According to ML-r²SCAN shifted to the HSE06 gap, KEuBeF6 (P21) has an estimated absorption onset relative to the band gap of 0.000 eV.